Estimates, from a fitted model

# ML-estimated volume per atom [Å³/atom]; ML-estimated Debye temperature [kelvin]
K3H9P11N3 (P21/c, #14): 17.5 262
P4/ncc BWP2O9: 12.5 415
Rb1.44Mn2.7Ti5.3O16 (I4/m, #87): 11.9 525
CoTeH6Ru5AuN3: 10.9 309
NaLaO2: 16.0 380
PH3WO7: 11.7 299
TlAs0.15P0.85O4: 13.1 304
YbCuSb (Pnma, #62): 22 232
SrYb2Sn2: 32 186
Tl3FeGaSe7: 27 154
La2NiRhO6: 12.2 369
CsSmP4O12: 14.6 367
GdNi2Si: 15.8 300
P21/c CaO2Se0.93N5.07H4: 11.2 315
H8I2O4Se (P21/c, #14): 14.1 194
La2Ag2Pb: 27 178